ML-DFT (r2SCAN) gives trigonal AgRuMoO6 in P-31c a largest spin moment within a sphere of 1.44 μB.
ML-DFT (r2SCAN) predicts that tetragonal La3MnIr2 in P4/mmm has a largest spin moment within a sphere of 3.91 μB.
ML-r2SCAN+U predicts that Mn2NbS3(VS4) in Cm has a largest spin moment within a sphere of 3.69 μB.
ML-DFT (r2SCAN) predicts that Dy21Fe8C12Au7 in Fm-3m (remark: 4f moments left out) has a largest spin moment within a sphere of 1.95 μB.
ML-DFT (r2SCAN) predicts that orthorhombic LaUSi in Pnma has a largest spin moment within a sphere of 2.09 μB.
ML-r2SCAN+rVV10 gives tetragonal La6MnAs2 in P4/mmm a largest spin moment within a sphere of 3.75 μB.
ML-DFT (r2SCAN) predicts that hexagonal LaEu11 in P6/mmm has a largest spin moment within a sphere of 6.93 μB.
ML-DFT (r2SCAN) predicts that monoclinic Zr8Ga4Ni3Pt in P21/m has a largest spin moment within a sphere of 0.25 μB.
ML-DFT (r2SCAN) gives tetragonal BaUO4 in I41/a a largest spin moment within a sphere of 0.83 μB.
ML-r2SCAN+U predicts that LaCrF6 in R-3m has a largest spin moment within a sphere of 2.39 μB.
ML-DFT (r2SCAN) predicts that hexagonal U2Co3Ti in P63/mmc has a largest spin moment within a sphere of 1.00 μB.
ML-DFT (r2SCAN) predicts that HfNiPtZn in I-4m2 has a largest spin moment within a sphere of 0.55 μB.
ML-DFT (r2SCAN) gives cubic HfCoRuZn in F-43m a largest spin moment within a sphere of 1.18 μB.
ML-r2SCAN+U predicts that tetragonal Sr2CuUO6 in I4/m has a largest spin moment within a sphere of 0.74 μB.
ML-r2SCAN+U predicts that monoclinic Sr3Sn2MoO9 in C2/m has a largest spin moment within a sphere of 1.08 μB.
ML-r2SCAN+U gives orthorhombic Sr2YMnO5 in P21212 a largest spin moment within a sphere of 3.20 μB.
ML-DFT (r2SCAN) predicts that hexagonal ZrSc7AlCoIr5Rh in P-6m2 has a largest spin moment within a sphere of 1.26 μB.
ML-DFT (r2SCAN) predicts that tetragonal Rb4Mn4Cu3AuSe8 in I-4m2 has a largest spin moment within a sphere of 4.15 μB.
ML-DFT (r2SCAN) predicts that triclinic CaLa4Ru2 in P-1 has a largest spin moment within a sphere of 0.10 μB.
ML-DFT (r2SCAN) gives orthorhombic CeCoGe2 in Cmcm a largest spin moment within a sphere of 0.75 μB.
ML-DFT (r2SCAN) gives Ti4Mn2FeIrRh2 in Imm2 a largest spin moment within a sphere of 3.32 μB.
ML-DFT (r2SCAN) predicts that triclinic K2V2AgO8 in P-1 has a largest spin moment within a sphere of 0.43 μB.
ML-r2SCAN+U gives monoclinic Cu2MgV2O8 in C2/m a largest spin moment within a sphere of 0.74 μB.
ML-DFT (r2SCAN) predicts that cubic CoRhGa2 in Fm-3m has a largest spin moment within a sphere of 1.14 μB.